Estimates, from a fitted model

# ML-estimated melting temperature [K]; ML-estimated bulk modulus B [gigapascals]; ML-estimated formation enthalpy [eV/atom]; ML-estimated characteristic Debye temperature [K]; ML-estimated atomic volume Ω [Å³]
CuSb(SiS3)2 is 924, 33.0, -0.58, 265, 21.4
Sc6Se is 1759, 63, -0.56, 344, 23.2
cesium lead bromide (Cs3PbBr5) is 831, 10.2, -1.69, 107, 42.4
lutetium iron nitride (LuFeN2) [Amm2] is 1944, 170, -1.08, 401, 12.28
Eu3FeIr7 is 1844, 175, -0.44, 203, 17.52
In5Au6 is 690, 83, -0.21, 154, 20.7
PrS6Y3 is 1870, 76, -2.39, 308, 23.2
titanium oxide (Ti2O5) is 1702, 160, -3.02, 648, 11.29
barium lanthanum samarium chloride (BaLaSmCl8) is 1018, 35.3, -2.76, 224, 27.0
dysprosium mercury sulfide (Dy2HgS4) is 1668, 73, -1.73, 209, 24.7
aluminum telluride (AlTe) is 1198, 27.9, -0.52, 199, 29.4
strontium oxide (SrO3) is 1082, 70, -1.64, 368, 13.41
gadolinium neodymium gallium oxide (Gd2.99Nd0.01Ga5O12) is 2042, 173, -2.88, 512, 11.86
F12W is 189, 8.9, -1.29, 166, 14.79
intermetallic Ir2Pd is 2165, 292, 0.04, 384, 14.25
intermetallic SmNiSn3 is 1247, 79, -0.56, 235, 22.5
Ag9SbTe6 is 932, 43.4, -0.14, 135, 25.1
lithium nitride (LiN2) is 652, 32.3, -0.15, 482, 10.03
SiGe6 is 1024, 78, -0.03, 387, 22.2
intermetallic Cs0.9Rb1.1 is 314, 2.21, -0.05, 46.7, 100.3
cesium praseodymium bromide (Cs3PrBr6) [Fm-3m] is 1047, 13.1, -2.16, 113, 44.2
Ag3GeI5 is 613, 18.7, -0.29, 116, 33.4
NPO3 is 497, 16.8, -1.45, 312, 14.64
TeS is 589, 17.0, 0.00, 166, 27.7
TeCl2 is 481, 14.9, -0.51, 148, 29.7
OH6 is 77.9, 2.99, -0.25, 224, 9.81
intermetallic Mg2Rh is 1199, 73, -0.40, 347, 17.07
Cl3Tl is 437, 12.9, -0.82, 123, 28.7
lithium sulfide (Li2S5) is 563, 20.8, -0.64, 288, 19.74
Sn(IO3)2 [Pbca] is 821, 35.1, -0.80, 236, 15.65
Sc2Mo is 1632, 88, -0.07, 311, 20.8
Ni2Ge is 1310, 178, -0.31, 339, 11.61